# Learned estimates of DFT results for known or invented materials (not calculations)

formula, symmetry, case, theory, remark, result
Ta6InCoO18, R3m, -, ML-r2SCAN, -, electronic contribution to the dielectric constant 5.5
CaNiO3, P6_3cm, -, ML-r2SCAN, -, electronic contribution to the dielectric constant from r2SCAN 6.2
In8SiO14, Pmc2_1, temperature: 300 K, ML-r2SCAN, -, phonon thermal conductivity of the isotopically pure crystal 2.0 W/mK
a-(In2O3)0.562(WO3)0.375(SnO2)0.062, -, -, ML-r2SCAN with HSE06's shift, a learned potential made the glass; this method failed a lab check, predicted Tauc bandgap Eg 3.4 eV
Rb8NbPdF19, P-1, -, ML-r2SCAN, -, predicted band gap 0.9 eV
"NdRhO3 (011) deposited on InGaP2 (100) [zincblende (110)], lattice match 3", -, -, ML-r2SCAN+rVV10 with HSE06 band edges, 4f levels left out, valence band offset Ev(NdRhO3) − Ev(InGaP2) -0.6 eV
a-Co21B28N29H22 (2.905 g/cc), -, -, ML-r2SCAN+rVV10, a learned potential made the glass, energy of formation from the elements -0.2 eV/atom
monolayer MoS2 on Mo(100), -, -, ML-r2SCAN+rVV10, -, unrelaxed work of adhesion 2.7 J/m^2